{"compound": "BaZn6Bi3Rh2Au", "space_group": "P4/mmm, No. 123", "method": "ML-r2SCAN", "G [GPa]": 22.6}
{"compound": "Al2P4O13", "space_group": "C2/c, No. 15", "system": "O-site vacancy", "method": "ML-DD-RSH-CAM", "remark": "further charges may be stable", "(-1/0) charge transition level above the VBM [eV]": 8.88}
{"compound": "Si59Fe29Nb12 glass", "method": "ML-r2SCAN", "remark": "a learned potential made the glass", "ΔEf [eV per atom]": -0.07}
{"compound": "BaScAl5SiN8", "space_group": "P-1, No. 2", "method": "ML-HSE06", "ΔEf [eV per atom]": -1.41}
{"compound": "barium stannate/Pb0.5Sr0.5HfO3 heterostructure grown on PbHfO3(001)", "method": "an ML model of a dielectric-dependent hybrid with spin–orbit coupling", "remark": "this method failed a lab check", "ΔEv (BaSnO3 relative to Sr0.5Pb0.5HfO3) [eV]": -1.31}
{"compound": "amorphous Se42Fe29Si29 oxide", "method": "ML-r2SCAN with HSE06's shift", "remark": "a learned potential made the glass; this method failed a lab check", "estimated Tauc gap energy ET [eV]": 4.21}
{"compound": "Al0.4375In0.5625As/magnesium sulfide heterostructure grown on GaAs(110)", "method": "ML-HSE06 with spin–orbit coupling", "remark": "this method failed a lab check", "ΔEv (In0.5625Al0.4375As relative to MgS) [eV]": 2.54}
{"compound": "MnGeO3", "space_group": "Pmma, No. 51", "method": "ML-r2SCAN+U", "CBM effective mass [m_e]": 0.33}
{"compound": "orthorhombic strontium hafnate (010)/cubic aluminum antimonide (110)", "method": "ML-r2SCAN+rVV10 with HSE06 band edges", "ΔEv (SrHfO3 relative to AlSb) [eV]": -3.52}
{"compound": "TbTmGa4Cu4Pt16", "space_group": "P1, No. 1", "method": "ML-r2SCAN", "G [GPa]": 61}
{"compound": "cubic boron arsenide (100)/cubic aluminum antimonide (110)", "method": "ML-r2SCAN+rVV10 with HSE06 band edges", "ΔEv (BAs relative to AlSb) [eV]": 0.38}
{"compound": "amorphous Sr53Sb47 oxide", "method": "an ML model of a learned potential", "mass density ρm [g/cm³]": 4.48}
{"compound": "ordered Rb0.5Li0.5SbO2(20-25)", "space_group": "R-3m, No. 166", "method": "ML-r2SCAN", "surface energy σ [J m⁻²]": 0.24}
{"compound": "Y2(CN2)NI", "space_group": "Cmmm, No. 65", "method": "ML-r2SCAN+rVV10", "ΔEf [eV per atom]": -1.42}
{"compound": "AgCuTi2Te4", "space_group": "P21/m, No. 11", "method": "ML-r2SCAN+D4", "ΔEf [eV per atom]": -0.56}
{"compound": "Sr28BiAs5Ru15", "space_group": "I-4, No. 82", "method": "ML-HSE06", "estimated bandgap energy [eV]": 0.00}
{"compound": "InGaO3", "space_group": "R-3", "system": "Cl on O's site", "method": "ML-r2SCAN with HSE06 band edges", "remark": "further charges may be stable", "(0/+1) charge transition level above the VBM [eV]": 3.42}
{"compound": "Sr3Pt4Si4(411)", "space_group": "Immm, No. 71", "method": "ML-r2SCAN", "WF [eV]": 3.37}
{"compound": "NaSr3NbO6", "space_group": "Fdd2", "method": "ML-r2SCAN", "static relative permittivity": 16.0}
{"compound": "KTa0.5Nb0.5O3/CaHf0.25Ti0.75O3 on SrTiO3(001)", "method": "an ML model of a dielectric-dependent hybrid with spin–orbit coupling", "remark": "this method failed a lab check", "ΔEv (KTa0.5Nb0.5O3 relative to CaHf0.25Ti0.75O3) [eV]": -0.03}
{"compound": "AgKGeS3", "space_group": "Cmcm, No. 63", "method": "ML-r2SCAN", "compression modulus [GPa]": 25.9}
{"compound": "LiPSe2", "space_group": "P63/mmc", "system": "(10-10) surface", "method": "ML-r2SCAN", "r²SCAN ΔE_ads(H) [eV]": 0.26}
{"compound": "Ca6Au", "space_group": "Cmcm, No. 63", "method": "ML-r2SCAN", "estimated bandgap energy [eV]": 0.00}
{"compound": "Tl3CrSe2", "space_group": "P3m1", "method": "ML-HSE06", "estimated bandgap energy [eV]": 0.00}